* amorphous 79.5SiO2·17Al2O3·3.5CaO: ML-r2SCAN+rVV10 (remark: a learned potential made the glass) formation energy -3.02 eV/atom
* MgFe3SnMo2P3O18 (space group P1), 300 K: ML-r2SCAN+U isotopically pure lattice thermal conductivity 3.4 W/(m K)
* a-Sm0.5Zr0.5O1.07N0.46 on GaN: ML-r2SCAN with hybrid band edges (remark: a learned potential made the glass; this method failed a lab check; 4f levels left out) electron barrier 0.94 eV
* I4/mmm SnF4(001) on Fd-3m Ge(100), fit 2: ML-r2SCAN+rVV10 with HSE06 band edges valence offset (film less substrate) -5.56 eV
* Li2Al2TeSe3 (space group C2), V_Se center: ML-DD-RSH-CAM (remark: further charges may be stable) transition level above valence band (0/-1) 3.52 eV
* Ca7V3N9 (space group P-1), (101) surface plane: ML-r2SCAN+rVV10 surface energy 1.18 J/m2
* Ti2V4B7O (space group I-42m): ML-r2SCAN, from the Fermi surface mean plasma frequency 3.06 eV
* amorphous Si21Te58S21: ML-r2SCAN with HSE06's shift (remark: a learned potential made the glass; this method failed a lab check) predicted Tauc gap 0.84 eV
* junction between β-(InxGa1−x)2O3 (x = 0.25) and β-Al1.5In0.25Ga0.25O3, (001) orientation, at the in-plane lattice constant of β-AlGaO3: an ML model of a dielectric-dependent hybrid + SOC (remark: this method failed a lab check) electron barrier from the first layer into the second 1.32 eV
* Ca2Y2Ga14Pt9 (space group R-3m): ML-r²SCAN formation energy -0.83 eV/atom
* Ca4Be23 (space group Pm-3n), (110) surface plane: ML-r²SCAN work function 3.34 eV
* crystalline AuPt on an a-Al2O3 substrate, with 7 interfacial O atoms per nm²: ML-r²SCAN (remark: a learned potential made the glass; this method failed a lab check) effective work function 6.49 eV
* Sn(100)–ThH2-type Pt2Si(100) interface: ML-r2SCAN+rVV10 (remark: this method failed a lab check) work of separation 2.05 J/m²
* Co2NbMoS6 (space group P63/mmc): ML-r2SCAN+rVV10 bulk modulus 93 GPa
* Mg3WO6 (space group P21/c), magnesium vacancy migration, ion charge: 2, path: the easiest: ML-r2SCAN on a learned potential's paths migration barrier 1.30 eV
* Cu3MnTe4 (space group I-42m): ML-r²SCAN plasma frequency 3.56 eV
* NaCoF3 (space group Pnma): ML-HSE06 electronic permittivity 2.18
* SrTiO3/BiGaO3 on Ba0.5Pb0.5TiO3(001): an ML model of a dielectric-dependent hybrid + SOC (remark: this method failed a lab check) electron barrier from the first layer into the second 0.42 eV
* CuSnSb4C2O14 (space group C2/m), F_O center, in the growth environment that most promotes this defect: ML-r2SCAN with HSE06 band edges (remark: further charges may be stable) formation energy with Fermi level in mid gap 0.46 eV
* LaY7Ge4Te4 (space group P-1): ML-r²SCAN bulk modulus 61 GPa
* NaPm2AlTl6S8 (space group P21): ML-r2SCAN+rVV10 hole mass 0.71 m_e
* Mn3Pt on an a-Al2O3 substrate: ML-r²SCAN (remark: a learned potential made the glass) unrelaxed work of separation 1.77 J/m²
* Cu9Pb2Sn8 (space group P-3m1), (01-12) surface plane: ML-r²SCAN work function 4.30 eV
* Dy2O3 (space group R-3c), neutral V_O center, oxygen chemical potential at its upper limit: ML-r²SCAN formation energy 7.15 eV